According to ML-r2SCAN+rVV10, the VS2/1L InSe contact has a work of separation without relaxation of 0.25 J/m². At the ML-r2SCAN+rVV10 level, the TaC(100)/1L TiS3 contact shows a work of separation without relaxation of 0.99 J/m². According to ML-r2SCAN+rVV10, monolayer h-BN on CoSi2(111) has a work of separation without relaxation of 0.29 J/m². At the ML-r2SCAN+rVV10 level, the WSi2(110)/1L α-In2Se3 (octahedral In down) contact shows a work of separation without relaxation of 1.44 J/m². At the ML-r2SCAN+rVV10 level, the TaN(110)/1L ZrNCl contact shows a work of separation without relaxation of 1.57 J/m². According to ML-r2SCAN+rVV10, monolayer GaTe on Ru(10-10) has a work of separation without relaxation of 1.61 J/m². At the ML-r2SCAN+rVV10 level, the Zr(0001)/1L PdS2 contact shows a work of separation without relaxation of 6.73 J/m². According to ML-r2SCAN+rVV10, the MoSi2(110)/1L antimonene contact has a work of separation without relaxation of 1.38 J/m². At the ML-r2SCAN+rVV10 level, the ZrTe2/1L PbI2 contact shows a work of separation without relaxation of 0.20 J/m². At the ML-r2SCAN+rVV10 level, the Ca2N/1L WS2 contact shows a work of separation without relaxation of 1.41 J/m². According to ML-r2SCAN+rVV10, the TiN(100)/1L α-In2Se3 (octahedral In down) contact has a work of separation without relaxation of 1.04 J/m². At the ML-r2SCAN+rVV10 level, the Pb(111)/1L ZrNCl contact shows a work of separation without relaxation of 0.33 J/m². According to ML-r2SCAN+rVV10, the Zr(0001)/1L HfS2 contact has a work of separation without relaxation of 2.89 J/m². According to ML-r2SCAN+rVV10, the Zn(0001)/1L WSe2 contact has a work of separation without relaxation of 0.43 J/m². At the ML-r2SCAN+rVV10 level, the IrTe2/1L MoSSe (S side down) contact shows a work of separation without relaxation of 0.32 J/m². At the ML-r2SCAN+rVV10 level, the IrO2(110)/1L BiOI contact shows a work of separation without relaxation of 0.72 J/m².